Machine-learning estimates, not calculations

formula, functional, remark, W_sep [J m-2]
orthorhombic BiInO3(110) on cubic SrS(100), surrogate r2SCAN+rVV10, -, 0.82
cubic PbTiO3(100) on orthorhombic LiC(011), surrogate r2SCAN+rVV10, -, 1.36
hexagonal CrSb(0001) on body-centered tetragonal In(101), surrogate r2SCAN+rVV10, -, 1.58
tetragonal AgGaSe2(101) on tetragonal NiF2(110), surrogate r2SCAN+rVV10, -, 0.64
F-43m BP(110) on P213 RuSi(100), surrogate r2SCAN+rVV10, -, 2.45
bcc K(100) on orthorhombic Sr3Sn2O7(100), surrogate r2SCAN+rVV10, this method failed a lab check: work of separation, 0.3
hexagonal Ru(0001) on CaFe2O4-type SrY2O4(100), surrogate r2SCAN+rVV10, this method failed a lab check: work of separation, 0.93
Fd-3m Bi2Ru2O7(100) on P63mc AlN(11-20), surrogate r2SCAN+rVV10, this method failed a lab check: work of separation, 2.23
tetragonal Hf3Si2(100) on cubic LaH2(111), surrogate r2SCAN+rVV10, -, 1.79
R-3m Bi3Se4(0001) on Fm-3m TiC(100), surrogate r2SCAN+rVV10, -, 0.38
Pnma SrY2O4(100) on R-3m RbDyS2(0001), surrogate r2SCAN+rVV10, -, 0.66
Fm-3m LaN(100) on F-43m ScPtSb(110), surrogate r2SCAN+rVV10, -, 1.34
AgMg(110) on Re-ended ReB2(0001) (rhenium diboride structure), surrogate r2SCAN+rVV10, "this method has passed no lab check, and failed one on pairs that react", 3.29
P63/mmc PtSn(10-10) on P63/mmc LiO(0001), surrogate r2SCAN+rVV10, this method failed a lab check: work of separation, 1.67
hexagonal NbN(10-10) on 1:2 ordered perovskite Ba3MgNb2O9(01-11), surrogate r2SCAN+rVV10, this method failed a lab check: work of separation, 1.76
P4mm PbTiO3(100) on R3m InSe(0001), surrogate r2SCAN+rVV10, -, 0.33